At the ML-DFT-r2SCAN level, BaO in Fm-3m shows a static permittivity of 58.2. At the ML-r²SCAN+rVV10 with HSE06 band edges level, PbTe(100) [Fm-3m] covered by YCu<sub>5</sub>(10-10) [P6/mmm] (remark: this method failed a lab check) shows an electron barrier of -0.29 eV. According to ML-DFT-r2SCAN, amorphous Ba83Al17 oxide (remark: a learned potential made the glass) has a static dielectric constant of 16.9. According to ML-r²SCAN+rVV10, monolayer Bi2Te3 on PtTe has a unrelaxed work of separation of 0.31 J/m². According to ML-DFT-r2SCAN, orthorhombic Sm<sub>3</sub>Si<sub>2</sub>O<sub>8</sub>F in Pnma has a mean electron mass of 0.80 electron masses. According to ML-DFT-r2SCAN, an isolated Y solute atom in cubic Se (elemental selenium) in Im-3m has a heat of solution from its element of -4.11 eV. According to an ML model of a learned potential, amorphous Si56Mg22Y22 oxide has a density of 3.13 g/cm³. At the ML-r²SCAN+rVV10 level, hexagonal RbLuS<sub>2</sub> in P6<sub>3</sub>/mmc (temperature: 300 K) shows an isotopically pure lattice thermal conductivity of 5.0 W/(m K). According to ML-r²SCAN+rVV10, monolayer HfSe2 on NbN(100) has a unrelaxed work of separation of 1.27 J/m². At the ML-r²SCAN with HSE06's shift level, amorphous B79Si13Cu8 oxide (remark: a learned potential made the glass; this method failed a lab check) shows an estimated Tauc gap of 5.97 eV. According to ML-HSE06 + spin-orbit coupling, Cd0.875Mg0.125Se/InAs0.75Sb0.25 on GaSb(001) (remark: this method failed a lab check) has an electron barrier from the first layer into the second of -0.36 eV. At the ML-r²SCAN+rVV10 with HSE06 band edges level, the Sc<sub>2</sub>Si<sub>2</sub>O<sub>7</sub>(110) (thortveitite structure)–Fe(110) interface shows an electron barrier of 1.82 eV. At the ML-HSE06 + spin-orbit coupling level, the GaAsP (12.5% P)–In<sub>0.625</sub>Al<sub>0.3125</sub>Ga<sub>0.0625</sub>As<sub>0.1875</sub>P<sub>0.8125</sub> heterointerface on GaAs(001) (remark: this method failed a lab check) shows a hole barrier from the first layer into the second of 0.40 eV. At the ML-DFT-r2SCAN level, largely disordered AlPd on amorphous HfO2 with 4.5 O/nm² between them (remark: a learned potential made the glass; this method failed a lab check) shows an effective work function of 4.02 eV. According to ML-DFT-r2SCAN, monoclinic Sc<sub>3</sub>TeSe in P2<sub>1</sub>/m has a shear modulus of 35.4 GPa. At the ML-DFT-HSE06 level, a monoclinic ordered ZrTe<sub>0.5</sub>S<sub>1.5</sub>(201) slab in C2/m (from the bulk band edges) shows an ionization potential of 5.86 eV. At the ML-r²SCAN+rVV10 level, monoclinic Na<sub>2</sub>PaS<sub>3</sub> in C2/m shows a mean linear thermal expansion at 300 K of 18.3 ppm/K. At the ML-DFT-r2SCAN level, monoclinic Na<sub>2</sub>MgHfS<sub>4</sub> in P2/m (remark: without LO-TO splitting) shows a top optical phonon of 343 cm⁻¹. At the ML-r²SCAN with HSE06 band edges level, phosphorus replacing tellurium in orthorhombic MoTe<sub>2</sub> (molybdenum(IV) telluride) in Pnnm (under the most favorable growth conditions for the defect) (remark: further charges may be stable) shows a formation energy with Fermi level in mid gap of 0.75 eV. According to an ML model of a dielectric-dependent hybrid + spin-orbit coupling, the β-Al<sub>1.25</sub>In<sub>0.25</sub>Ga<sub>0.5</sub>O<sub>3</sub>–β-(Al<sub>0.75</sub>Ga<sub>0.25</sub>)<sub>2</sub>O<sub>3</sub> heterointerface on β-Al<sub>0.75</sub>In<sub>0.25</sub>GaO<sub>3</sub>(010) (remark: this method failed a lab check) has a hole barrier from the first layer into the second of -0.01 eV. According to ML-r²SCAN+rVV10, rhombohedral Ni<sub>5</sub>S<sub>8</sub> in R-3m has a bulk modulus of 84 GPa. At the ML-r²SCAN+rVV10 level, triclinic Ba<sub>3</sub>SrCa<sub>2</sub>O<sub>6</sub> in P-1 (remark: without LO-TO splitting) shows a top optical phonon of 467 cm⁻¹. According to ML-r²SCAN+rVV10, trigonal MgCd<sub>2</sub>P<sub>2</sub> in P-3m1 has an estimated band gap of 0.81 eV. According to ML-DFT-r2SCAN, tetragonal ZrAg<sub>4</sub>Al in I4/mmm has an estimated band gap of 0.00 eV. According to ML-HSE06 with spin-orbit coupling where it matters, averaged at 300 K, over all directions, BaMn2AsP in P21 has a mean hole mass in HSE06 of 0.99 mₑ. According to ML-DFT-r2SCAN, a triclinic Ba<sub>2</sub>SrAl<sub>4</sub>O<sub>9</sub>(010) slab in P1 has an ionization potential of 4.63 eV. At the ML-r²SCAN+rVV10 level, Fd-3m Mg2GeO4(111) on P63/mmc GaSe(0001) (remark: this method failed a lab check) shows a work of separation of 0.43 J/m². According to ML-r²SCAN with HSE06's shift, amorphous arsenic-antimony-selenium (73 at.% As, 6 at.% Sb and 21 at.% Se) (remark: a learned potential made the glass; this method failed a lab check) has an estimated Tauc gap of 0.88 eV. At the ML-r²SCAN+rVV10 level, monoclinic SeTiF<sub>6</sub> in C2/m shows a hole mass of 2.44 m_e. According to ML-r²SCAN+rVV10, a Ta<sub>2</sub>GaC(0001) [P6<sub>3</sub>/mmc]/CdS(100) [F-43m] stack (remark: this method failed a lab check) has a work of separation of 3.30 J/m². According to ML-DFT-r2SCAN, Re2SeS3 in No. 2 has a hole mass of 1.08 m_e. According to ML-DFT-HSE06, a trigonal AgZn<sub>2</sub>IrO<sub>4</sub>(10-12) slab in P-3m1 (from the bulk band edges) has an ionization potential of 5.35 eV.